Values estimated by a neural network for possibly hypothetical materials (not first-principles results)

compound & space group & functional & ΔE$_f$ [eV/atom] \\
\hline
Sc$_2$Cd$_2$O$_5$ & No. 26 & ML-r2SCAN+U & -2.7 \\
Ir5CoP3 & Amm2 & ML-r²SCAN & -0.4 \\
CaTiVRh$_2$ & No. 119 & ML-r²SCAN & -0.5 \\
TlSnS$_3$ & No. 2 & ML-r2SCAN+rVV10 & -0.4 \\
Sr$_2$Cu$_3$CO$_6$ & No. 34 & ML-r2SCAN+U & -1.8 \\
In$_4$CuAg & No. 8 & ML-r²SCAN & 0.0 \\
Sc$_6$Ti$_3$FeAgSe$_2$O$_{23}$ & No. 8 & ML-r2SCAN+U & -2.7 \\
Ba$_3$La$_2$S$_6$ & No. 142 & ML-r²SCAN & -2.4 \\